Property summary for YNi3B2: ML-estimated melting temperature T_m, 1656 K.